Estimated by a model fitted to DFT

Q: What does estimated r2SCAN+rVV10 give for InN (10-10) covered by Ni3Sn4 (20-1) (remark: this method failed a lab check: work of separation)?
A: The work per unit area to separate the interface into two free surfaces is 1.8 J/m².

Q: What does estimated r2SCAN+rVV10 give for Cr (110) covered by Fe3Al (111)?
A: The work per unit area to separate the interface into two free surfaces is 4 J/m².

Task: estimate the estimated r2SCAN+rVV10 result for P43212 Y2Ge2O7(001) on Fm-3m LuN(100).
Answer: work per unit area to separate the interface into two free surfaces 1.4 J/m²

Q: What does estimated r2SCAN+rVV10 give for AgYTe2 (001) covered by Ni3Si (100) (remark: this method failed a lab check: work of separation)?
A: The work per unit area to separate the interface into two free surfaces is 2.1 J/m².

Q: What does estimated r2SCAN+rVV10 give for K2SnCl6 (110) covered by FeCo (110) (remark: this method failed a lab check: work of separation)?
A: The work per unit area to separate the interface into two free surfaces is 0.8 J/m².

Q: What does estimated r2SCAN+rVV10 give for Cmcm NiB(010) on P-421m BaS3(100) (remark: this method failed a lab check: work of separation)?
A: The work per unit area to separate the interface into two free surfaces is 1 J/m².

Task: estimate the estimated r2SCAN+rVV10 result for W5Si3 (110) covered by CuTe (001).
Answer: work per unit area to separate the interface into two free surfaces 1.5 J/m²

Task: estimate the estimated r2SCAN+rVV10 result for P63/mmc SrAgP(10-12) on C2/c CaAl4O7(100).
Answer: work per unit area to separate the interface into two free surfaces 1.1 J/m²

Q: What does estimated r2SCAN+rVV10 give for Ti3SiC2 (0001) covered by TiRe (100)?
A: The work per unit area to separate the interface into two free surfaces is 6.6 J/m².

Q: What does estimated r2SCAN+rVV10 give for the Os (0001)/MgO (001) interface (remark: this method failed a lab check: a work of adhesion's change between two substrates)?
A: The reversible work per unit area to separate the interface into two free surfaces is 1 J/m².

Q: What does estimated r2SCAN+rVV10 give for A15 W (100) covered by FePt (001)?
A: The work per unit area to separate the interface into two free surfaces is 5.4 J/m².

Task: estimate the estimated r2SCAN+rVV10 result for Ge (110) covered by TmIn3 (110) (remark: this method failed a lab check: work of separation).
Answer: work per unit area to separate the interface into two free surfaces 1.9 J/m²